C6H10FNO4 (space group P-1) by ML-r2SCAN+U shifted to the HSE06 gap → onset of direct absorption at 10 per μm 6.76 eV
C9H11Br3O2S (space group P-1) by ML-r2SCAN+rVV10 shifted to the HSE06 gap → onset of direct absorption at 10 per μm 4.81 eV
Cs2Li2NpSe4 (space group P4mm) by ML-r2SCAN+rVV10 shifted to the HSE06 gap → onset of direct absorption at 10 per μm 2.79 eV
PdZrF6 (space group Fm-3m) by ML-r2SCAN shifted to the HSE06 gap → onset of direct absorption at 10 per μm 4.84 eV
Cs3RhH6 (space group Fm-3m) by ML-r2SCAN shifted to the HSE06 gap + spin-orbit coupling → onset of direct absorption at 10 per μm 5.04 eV
Ba2SrBi6O6F12 (space group P-1) by ML-r2SCAN+rVV10 shifted to the HSE06 gap → onset of direct absorption at 10 per μm 5.23 eV
Ni(FO4)2 (space group C2/m) by ML-r2SCAN+rVV10 shifted to the HSE06 gap → onset of direct absorption at 10 per μm 2.75 eV
boron arsenate (BAsO4) (space group Cmcm) by ML-r2SCAN shifted to the HSE06 gap → onset of direct absorption at 10 per μm 7.08 eV
Sr2MnTiO6 (space group Fm-3m) by ML-r2SCAN+U shifted to the HSE06 gap → onset of direct absorption at 10 per μm 3.50 eV
Sr2SnS4 (space group Ama2) by ML-r2SCAN+rVV10 shifted to the HSE06 gap → onset of direct absorption at 10 per μm 4.15 eV
MnHfO4 (space group P2/c) by ML-r2SCAN+U shifted to the HSE06 gap → onset of direct absorption at 10 per μm 3.70 eV
KLiCe2P2O2 (space group P6322) by ML-r2SCAN shifted to the HSE06 gap → onset of direct absorption at 10 per μm 1.68 eV
Sr4Ce3NpN8 (space group R-3m) by ML-r2SCAN shifted to the HSE06 gap → onset of direct absorption at 10 per μm 1.81 eV
TlPdAlF6 (space group C2) by ML-r2SCAN+U shifted to the HSE06 gap → onset of direct absorption at 10 per μm 4.91 eV
Na3Zn2AsO6 (space group C2/m) by ML-r2SCAN shifted to the HSE06 gap → onset of direct absorption at 10 per μm 5.59 eV
Sn6I5F19 (space group Cm) by ML-r2SCAN+U+rVV10 shifted to the HSE06 gap → onset of direct absorption at 10 per μm 3.87 eV